Predictions of a model fitted to DFT (not simulated directly):

Formula  Space group  Functional  Optical absorption per unit volume of a small spherical particle in water between 400 and 700 nm [μm²/μm³]
Hf2CuAs4  P-4m2, tetragonal  ML-r²SCAN  14
Hf2NbY  P4mm  ML-r²SCAN  16
HfZrCuRh  P6/mmm, hexagonal  ML-r²SCAN  16
BaYb4Zn5  P4/mmm, tetragonal  ML-r²SCAN  24
YAg6Al4  P-6m2, hexagonal  ML-r²SCAN  18
V2Ti3Nb  Cm  ML-r²SCAN  12
YPd2Zn  Pmmn, orthorhombic  ML-r²SCAN  23
Mg3Rh9C2S  P-3m1, trigonal  ML-r²SCAN  16
YAuAl4Si2  R-3m, rhombohedral  ML-r²SCAN  11
CaLaZn4  Imm2, orthorhombic  ML-r²SCAN  22
Ti6AgSb2  P-62m, hexagonal  ML-r²SCAN  15
Au2SnAs  R-3m, rhombohedral  ML-r²SCAN  7.8
Cu4In  R-3  ML-r²SCAN  24
SrYGa3  Cmcm, orthorhombic  ML-r²SCAN  18
La6BaTe3Pt2  C2/m, monoclinic  ML-r2SCAN+rVV10  15
Mg3GaCu8Ag4  Fm-3m, cubic  ML-r²SCAN  27
Pd3N  C222_1, orthorhombic  ML-r²SCAN  18
Lu4TeSeSO  P2/m  ML-r2SCAN+rVV10  29
Au5Sn7  C2/m, monoclinic  ML-r²SCAN  10
Si25Sb3Te12As2N8  P-3m1, trigonal  ML-r2SCAN+rVV10  7.0
Y2Zr2ScIn9Sn4  P-6m2, hexagonal  ML-r²SCAN  12
CoPtGa2  Fm-3m, cubic  ML-r²SCAN  15
Zr4Cu4Ni3Ag4Rh  P6_3/m, hexagonal  ML-r²SCAN  13
Eu3B5  P-62m, hexagonal  ML-r²SCAN  22